Task: estimate the ML-r²SCAN result for Li2SiH6 (P-1).
Answer: mean electron effective mass 0.55 electron masses

Task: estimate the ML-r²SCAN result for CsBa2Pd2H11 (I4/mmm).
Answer: mean electron effective mass 0.49 electron masses

Task: estimate the ML-r2SCAN+rVV10 result for KCeZnSe3 (Cmcm).
Answer: hole mass 29.5 m_e

Q: What does ML-r²SCAN give for BaGeSiO5 (C2/c)?
A: The electronic permittivity is 3.33.

Task: estimate the ML-HSE06 + spin-orbit coupling result for the Ge/AlAsSb (18.75% Sb) heterojunction, coherently strained to (001)-oriented InP (remark: this method failed a lab check).
Answer: hole barrier from the first layer into the second 0.95 eV

Q: What does ML-HSE give for non-crystalline Mg0.55La0.32Al0.13Ox (remark: a learned potential made the glass)?
A: The estimated gap with tail states is 4.73 eV.

Task: estimate the ML-r²SCAN result for Ti18Mn2Cu2As4Pd (R-3m).
Answer: plasma frequency 1.74 eV

Q: What does ML-r2SCAN+rVV10 with HSE06 band edges give for the tetragonal CoSn2(101)/cubic BP(110) interface (remark: this method failed a lab check)?
A: The electron barrier is 1.30 eV.

Q: What does ML-r²SCAN give for Na2YSc2Au6 (P4/mbm)?
A: The bulk modulus is 70 GPa.

Q: What does ML-r²SCAN give for ZrNi2Ga on AlN(0001)?
A: The interface energy is 1.75 J/m².

Q: What does ML-DD-RSH-CAM give for S on Cd's site in TiCdGa2Ag2S7 (Cc) (remark: further charges may be stable)?
A: The transition level above valence band (+1/0) is 0.70 eV.

Q: What does ML-r2SCAN+rVV10 give for amorphous Te65Ge19Al16 oxide (remark: a learned potential made the glass)?
A: The density is 5.01 g/cm³.